| Compound | Space group | System | Functional | Remark | Result |
|---|---|---|---|---|---|
| intermetallic Ti5Sn6 | Immm | - | ML-r²SCAN | - | estimated bandgap energy 0.0 eV |
| a-Si0.48Mg0.47Ti0.05O0.966N0.376 | - | - | ML-HSE | a learned potential made the glass | estimated E_g (with band tails) 3.7 eV |
| Li2PbSiS4 | Ama2 | - | ML-HSE | - | estimated bandgap energy 3.1 eV |
| Bi2S3 | P21/c | - | ML-r2SCAN+rVV10 | without LO-TO splitting | maximum zone-center phonon frequency (no LO-TO splitting) 296 cm-1 |
| MoCr2PtN | P4/mmm | - | ML-r²SCAN | - | G-modulus 123 GPa |
| Nb5Tl2C3 (niobium thallium carbide) | R-3m | (01-12) face | ML-r²SCAN | - | work function φ 3.9 eV |
| intermetallic NiPdZn | Pnma | (1 0 1) face | ML-r²SCAN | - | surface energy 1.6 J/m2 |
| TlAlI3 (thallium aluminum iodide) | P21/c | (2 0 1) face | ML-r2SCAN+rVV10 | - | surface energy 0.2 J/m2 |
| Li4Sc4MoW7O32 | P-1 | - | an ML model of an optimally tuned hybrid with spin-orbit coupling | - | estimated bandgap energy 5.4 eV |
| K2Ga13Co5Si2 (potassium gallium cobalt silicide) | Pnma | (0 1 1) face | ML-RPBE | - | RPBE ΔE_ads(*H) -0.3 eV |
| intermetallic La2Ta17 | P63/mmc | - | ML-r²SCAN | - | free-carrier plasma frequency 2.5 eV |
| a-Ge27As31Te42 | - | - | ML-r2SCAN+rVV10 | a learned potential made the glass | Young's modulus E 24 GPa |
| a-Si0.83Mg0.17O1.4N0.287 | - | - | ML-r2SCAN+rVV10 | a learned potential made the glass | per-atom formation energy -2.6 eV atom⁻¹ |
| Cs6Cd6Sn2Se17 (cesium cadmium tin selenide) | P-1 | (0 1 -1) face | ML-r²SCAN | - | surface energy 0.2 J/m2 |
| SrY2Si3O10 | P-1 | Zr at the Y position (Zr_Y) | ML-r2SCAN with HSE06 band edges | further charges may be stable | charge-state transition level (0/-) referenced to the VBM 6.4 eV |
| Be15MoS16 | I-42m | S vacancy | ML-HSE | further charges may be stable | charge-state transition level (0/-) referenced to the VBM 1.7 eV |
| Sr2TeI2 | P-3m1 | at a temperature of 300 K | ML-r2SCAN+rVV10 | - | lattice thermal conductivity without isotope scattering 1.8 W/(m K) |
| intermetallic Sc2Zn16Al | R3m | - | ML-r²SCAN | - | compression modulus 98 GPa |
| CaAl2Te4 (calcium aluminum telluride) | Amm2 | (1 2 2) face | ML-r2SCAN+rVV10 | - | surface energy 0.4 J/m2 |
| bcc molybdenum (100) on top of rock-salt cadmium oxide (100) | - | - | ML-r2SCAN+rVV10 | this method failed a lab check | work of separation per unit area 2.7 J/m2 |
| MgZnSe2 (magnesium zinc selenide) | I-42d | - | ML-r2SCAN+rVV10 | - | m_e* 0.18 m₀ |
| Gd3In3Ge4Pd2Rh9 | P4/mmm | - | ML-r²SCAN | - | estimated bandgap energy 0.0 eV |
| Ca2RhPt3Ge4 (calcium rhodium platinum germanide) | P-4m2 | - | ML-r²SCAN | - | E_f -0.9 eV atom⁻¹ |
| Sr2Ga4SnTe8Se | P-1 | at a temperature of 300 K | ML-r2SCAN+rVV10 | - | lattice thermal conductivity without isotope scattering 0.6 W/(m K) |
| KTbS2 | R-3m | Br on S's site | ML-r2SCAN+rVV10 with HSE06 band edges | further charges may be stable; 4f levels left out | charge-state transition level (+/0) referenced to the VBM 3.1 eV |
| W69Fe7Nb4B20 metallic glass | - | - | ML-r²SCAN | a learned potential made the glass; the modulus is about 15% above a fully relaxed glass's | Young's modulus E 247 GPa |
| a-(SiO2)0.91(HfO2)0.09 | - | - | ML-r2SCAN with HSE06's shift | a learned potential made the glass; this method failed a lab check | estimated optical band gap E_g from the Tauc plot 6.8 eV |
| hexagonal gallium(II) sulfide (0001) on top of cubic sodium chloride (100) | - | - | ML-r2SCAN+rVV10 | this method failed a lab check | work of separation per unit area 0.2 J/m2 |
| K2TlBi2F10 (potassium thallium bismuth fluoride) | P4/m | (1 2 1) face | ML-r²SCAN | - | IP 7.0 eV |
| Zn3MnFe8S16 | P-421c | neutral Zn vacancy, Zn-rich | ML-r2SCAN+rVV10 | - | energy of formation 3.0 eV |
| amorphous Fe57Co17B10Hf16 | - | - | ML-r²SCAN | a learned potential made the glass | per-atom formation energy 0.0 eV atom⁻¹ |
| hexagonal carbon (0001) on top of cubic calcium oxide (100) | - | - | ML-r2SCAN+rVV10 with HSE06 band edges | this method failed a lab check | Schottky barrier Φ_n 4.4 eV |